## non-crystalline strontium silicon oxide (Sr0.8Si0.2O1.2)
an ML model of a learned potential results
density: 4.1 g/cm³

## non-crystalline silicon strontium aluminum tantalum oxide (Sr/(Si+Sr+Al+Ta) = 0.34, Al/(Si+Sr+Al+Ta) = 0.11, Ta/(Si+Sr+Al+Ta) = 0.03)
an ML model of a learned potential results
density: 3.4 g/cm³

## amorphous Ge40Ta34Y22Al4 oxide
an ML model of a learned potential results
density: 5.3 g/cm³

## non-crystalline Ge-Si-Se-Te (29 at.% Si, 22 at.% Se and 8 at.% Te, balance Ge)
an ML model of a learned potential results
density: 4.3 g/cm³

## non-crystalline Sb-Te-Si-Se-Ge (27 at.% Te, 22 at.% Si, 12 at.% Se and 6 at.% Ge, balance Sb)
an ML model of a learned potential results
density: 4.9 g/cm³

## amorphous Mg62As38 oxynitride with 28% N
an ML model of a learned potential results
density: 3.5 g/cm³

## non-crystalline Se-Ge-As-S (37 at.% Ge, 5 at.% As and 4 at.% S, balance Se)
an ML model of a learned potential results
density: 4.3 g/cm³

## non-crystalline silicon strontium aluminum oxide (Sr/(Si+Sr+Al) = 0.29, Al/(Si+Sr+Al) = 0.27)
an ML model of a learned potential results
density: 3.1 g/cm³

## amorphous Ta70Y30 oxynitride with 16% N
an ML model of a learned potential results
density: 6.1 g/cm³

## amorphous Si58La30Ti12 oxynitride with 21% N
an ML model of a learned potential results
density: 4.0 g/cm³

## non-crystalline silicon magnesium aluminum oxide (Si0.81Mg0.13Al0.06O1.84)
an ML model of a learned potential results
density: 2.3 g/cm³

## amorphous Al76Sc13Si11 oxide
an ML model of a learned potential results
density: 3.0 g/cm³

## non-crystalline silicon titanium tantalum oxide (Ti/(Si+Ti+Ta) = 0.31, Ta/(Si+Ti+Ta) = 0.16)
an ML model of a learned potential results
density: 3.4 g/cm³

## non-crystalline S-Ge-As (31 at.% Ge and 12 at.% As, balance S)
an ML model of a learned potential results
density: 3.0 g/cm³

## amorphous Si73Ta19Ti8 oxynitride with 39% N
an ML model of a learned potential results
density: 3.8 g/cm³

## non-crystalline Ga-S-Si-Se (26 at.% S, 14 at.% Si and 6 at.% Se, balance Ga)
an ML model of a learned potential results
density: 4.0 g/cm³

## non-crystalline C-As-Se (10 at.% As and 3 at.% Se, balance C)
an ML model of a learned potential results
density: 3.8 g/cm³

## non-crystalline scandium silicon tantalum oxide (Si/(Sc+Si+Ta) = 0.15, Ta/(Sc+Si+Ta) = 0.14)
an ML model of a learned potential results
density: 4.4 g/cm³

## non-crystalline As-Se-Si-S (20 at.% Se, 12 at.% Si and 5 at.% S, balance As)
an ML model of a learned potential results
density: 4.0 g/cm³

## non-crystalline SiAlON (20.2 at.% Si, 16.5 at.% Al, 59.5 at.% O and 3.8 at.% N)
an ML model of a learned potential results
density: 2.5 g/cm³

## non-crystalline Te-Se-Si-Ge (31 at.% Se, 27 at.% Si and 10 at.% Ge, balance Te)
an ML model of a learned potential results
density: 3.9 g/cm³

## non-crystalline SiScTiAlON (13.1 at.% Si, 8.9 at.% Sc, 9.3 at.% Ti, 7.3 at.% Al, 46.1 at.% O and 15.4 at.% N)
an ML model of a learned potential results
density: 3.3 g/cm³

## amorphous Ge oxynitride with 17% N
an ML model of a learned potential results
density: 3.5 g/cm³

## non-crystalline Se-Si-Ga (20 at.% Si and 7 at.% Ga, balance Se)
an ML model of a learned potential results
density: 3.5 g/cm³

## non-crystalline silicon magnesium scandium tantalum oxide (Mg/(Si+Mg+Sc+Ta) = 0.22, Sc/(Si+Mg+Sc+Ta) = 0.2, Ta/(Si+Mg+Sc+Ta) = 0.08)
an ML model of a learned potential results
density: 3.2 g/cm³

## non-crystalline Si-S-As (31 at.% S and 14 at.% As, balance Si)
an ML model of a learned potential results
density: 2.7 g/cm³

## non-crystalline Te-As-Ge (23 at.% As and 18 at.% Ge, balance Te)
an ML model of a learned potential results
density: 5.2 g/cm³

## amorphous Si9Te91
an ML model of a learned potential results
density: 5.4 g/cm³

## non-crystalline Te-S-Ge-Sb (32 at.% S, 24 at.% Ge and 9 at.% Sb, balance Te)
an ML model of a learned potential results
density: 4.4 g/cm³

## non-crystalline aluminum silicon yttrium oxide (Si/(Al+Si+Y) = 0.35, Y/(Al+Si+Y) = 0.19)
an ML model of a learned potential results
density: 3.1 g/cm³

## non-crystalline Te-Si-Ge (31 at.% Si and 17 at.% Ge, balance Te)
an ML model of a learned potential results
density: 4.5 g/cm³

## amorphous Ga9Sb7Se53Te31
an ML model of a learned potential results
density: 5.0 g/cm³